A fitted model's guesses for possibly hypothetical materials (not calculations)

(Mg,Th)Ox-inserted amorphous SiO2/HfO2 (inserted cations: 50% Mg, 50% Th) by ML-r2SCAN (remark: a learned potential made the glass; this method failed a lab check; the HfO2 is largely crystalline) → shift in threshold voltage -0.34 V
amorphous SiO2/HfO2 with an oxide layer of 75% P and 25% Mg by ML-r2SCAN (remark: a learned potential made the glass; this method failed a lab check; the HfO2 is largely crystalline) → shift in threshold voltage -0.41 V
amorphous SiO2/HfO2 with an oxide layer of Nd by ML-r2SCAN (remark: a learned potential made the glass; this method failed a lab check; the HfO2 is largely crystalline) → shift in threshold voltage -0.57 V
(Ta,P)Ox-inserted amorphous SiO2/HfO2 (inserted cations: 75% Ta, 25% P) by ML-r2SCAN (remark: a learned potential made the glass; this method failed a lab check; the HfO2 is largely crystalline) → shift in threshold voltage -0.31 V
(Li,La)Ox-inserted amorphous SiO2/HfO2 (inserted cations: 75% Li, 25% La) by ML-r2SCAN (remark: a learned potential made the glass; this method failed a lab check; the HfO2 is largely crystalline) → shift in threshold voltage -0.84 V
(W,In)Ox-inserted amorphous SiO2/HfO2 (inserted cations: 50% W, 50% In) by ML-r2SCAN (remark: a learned potential made the glass; this method failed a lab check; the HfO2 is largely crystalline) → shift in threshold voltage -0.19 V
(Pr,Sc)Ox-inserted amorphous SiO2/HfO2 (inserted cations: 75% Pr, 25% Sc) by ML-r2SCAN (remark: a learned potential made the glass; this method failed a lab check; the HfO2 is largely crystalline) → shift in threshold voltage -0.52 V
amorphous SiO2/HfO2 with an oxide layer of 75% Ti and 25% Hg by ML-r2SCAN (remark: a learned potential made the glass; this method failed a lab check; the HfO2 is largely crystalline) → shift in threshold voltage -0.43 V
(Ce,Te)Ox-inserted amorphous SiO2/HfO2 (inserted cations: 50% Ce, 50% Te) by ML-r2SCAN (remark: a learned potential made the glass; this method failed a lab check; the HfO2 is largely crystalline) → shift in threshold voltage -0.63 V
(Tb,Be)Ox-inserted amorphous SiO2/HfO2 (inserted cations: 75% Tb, 25% Be) by ML-r2SCAN (remark: a learned potential made the glass; this method failed a lab check; the HfO2 is largely crystalline) → shift in threshold voltage -0.33 V
(Yb,Sc)Ox-inserted amorphous SiO2/HfO2 (inserted cations: 75% Yb, 25% Sc) by ML-r2SCAN (remark: a learned potential made the glass; this method failed a lab check; the HfO2 is largely crystalline) → shift in threshold voltage -0.22 V
(Sc,Y)Ox-inserted amorphous SiO2/HfO2 (inserted cations: 50% Sc, 50% Y) by ML-r2SCAN (remark: a learned potential made the glass; this method failed a lab check; the HfO2 is largely crystalline) → shift in threshold voltage -0.26 V
amorphous SiO2/HfO2 with an oxide layer of 75% Lu and 25% Ba by ML-r2SCAN (remark: a learned potential made the glass; this method failed a lab check; the HfO2 is largely crystalline) → shift in threshold voltage -0.58 V
(Mo,Hg)Ox-inserted amorphous SiO2/HfO2 (inserted cations: 75% Mo, 25% Hg) by ML-r2SCAN (remark: a learned potential made the glass; this method failed a lab check; the HfO2 is largely crystalline) → shift in threshold voltage -0.53 V
(Lu,Po)Ox-inserted amorphous SiO2/HfO2 (inserted cations: 50% Lu, 50% Po) by ML-r2SCAN (remark: a learned potential made the glass; this method failed a lab check; the HfO2 is largely crystalline) → shift in threshold voltage -0.70 V
(Pb,U)Ox-inserted amorphous SiO2/HfO2 (inserted cations: 75% Pb, 25% U) by ML-r2SCAN (remark: a learned potential made the glass; this method failed a lab check; the HfO2 is largely crystalline) → shift in threshold voltage -0.63 V